# ML estimates for materials that may not exist (not simulated directly)

Sc11ThNi12 (space group C2/m, monoclinic)
functional: ML-r2SCAN meta-GGA
states at Fermi level: 0.70 per eV per atom

Hf3TiTe4 (space group R-3m), (02-21) surface
functional: ML-r2SCAN meta-GGA
tensile surface stress averaged over directions: 0.92 N/m

Pa4C2SbTe (space group P-6m2, hexagonal)
functional: ML-r2SCAN meta-GGA
reflectance (450 nm): 41.7 %

LaScBSb3Te9 (space group P1, triclinic)
functional: ML-r2SCAN meta-GGA
distance to the next valence band: 0.184 eV

GdSc7V7AsO32 (space group Imma)
functional: ML-r²SCAN shifted to the HSE06 gap
refractive index at long wavelengths: 2.17

Ra2AcSbO6 (space group R-3, rhombohedral)
functional: ML-r²SCAN+SOC
r2SCAN gap with the coupling: 4.33 eV

BaSnCl4 (space group I41/amd, tetragonal)
functional: ML-r²SCAN+U+rVV10 shifted to the HSE06 gap
efficiency of an ideal solar cell 0.5 μm thick by direct absorption: 0.0 %

Mg2CuF2 (space group C2/m, monoclinic)
functional: ML-r2SCAN meta-GGA
sunlight absorbed by an opaque piece: 53.8 %

RhPt3Sb2 (space group R-3m, rhombohedral)
functional: ML-r2SCAN meta-GGA
permittivity at 633 nm (ε2): 21.3

Si2AgZn4 (space group I4/mmm, tetragonal)
functional: ML-r2SCAN meta-GGA
plasmonic quality −ε1/ε2 at 633 nm: 0.14

Rh5PtSn6 (space group Immm, orthorhombic)
functional: ML-r2SCAN meta-GGA
predicted band gap with spin-orbit coupling: 0.00 eV

NbTcCo (space group Imma, orthorhombic)
functional: ML-r2SCAN meta-GGA
states at Fermi level: 0.92 per eV per atom

NiCu3Fe4O12 (space group Im-3)
functional: ML-r²SCAN+U
sunlight absorbed by an opaque piece: 68.0 %

AgF4 (space group P21/c, monoclinic)
functional: ML-r²SCAN+U+rVV10 and HSE06
highest polar longitudinal frequency: 677 cm-1

Ca2PdAu3Ga4 (space group P-4m2, tetragonal)
functional: ML-r2SCAN meta-GGA
elastic constant (C44): 27.6 GPa

ScIrRuGa (space group Pmmm)
functional: ML-r2SCAN meta-GGA
interband ε2 (3 eV): 15.1